Estimates for ideal, clean interfaces

P63/mmc Ti3AlC2(0001) on Pm-3m YAg(100) | estimated r²SCAN+rVV10 | work of separation 3 J/m²
TiSi-ended Ti5Si3(10−11) (Mn5Si3 type) with a Pb(111) overlayer | estimated r²SCAN+rVV10 (remark: this method has passed no lab check, and failed one on pairs that react) | work of separation 1.7 J/m²